Approximate values from a learned model for materials that may not exist:

formula	symmetry	theory	predicted dE_g^dir/d ln V [eV]
orthorhombic AlY3S6	Cmc2_1	ML-r2SCAN	1.68